Machine-learning estimates, not calculations

cubic CoSi$_2$(110) on top of orthorhombic Pd$_2$B(010) was studied in ML-estimated r2SCAN+rVV10, where its work of separation equals 2.93 J/m².

Within ML-estimated r2SCAN+rVV10, cubic PbTe(100) on top of GaSe(0001) (P6$_3$/mmc) is found to have a work of separation of 0.28 J/m².

Within ML-estimated r2SCAN+rVV10, hexagonal NbB$_2$(10$\bar{1}$1) on top of hexagonal TaGe$_2$(0001) is found to have a work of separation of 3.13 J/m².

cubic HfN(100) on top of hexagonal Sr(10$\bar{1}$1) was studied in ML-estimated r2SCAN+rVV10, where its work of separation equals 0.99 J/m².